Surrogate-model predictions

When a nearest-neighbor pair of a Li_i interstitial and Se substituting for Si in silicon is calculated with surrogate HSE06, the pair binding energy at total charge +2 is -0.23 eV. We ran ML-HSE06 on Nb on the Ga sublattice adjacent to an extra F atom between lattice sites in InGaZnO4 in P2/m (an ordered alloy) and found that its neutral binding energy is 3.06 eV. We ran ML-estimated HSE06 on As on O's site next to F on O's site in wurtzite BeO and found that its energy lowering upon pairing, As_O(0) + F_O(+1) → As_O–F_O(+1) is 0.38 eV. We ran ML-predicted HSE06 on a nearest-neighbor pair of substitutional B on the Si sublattice and an Al atom occupying a Si site in hafnon, HfSiO4 (remark: shallow levels aren't counted) and found that its -1/-2 thermodynamic level (from VBM) is 1.69 eV.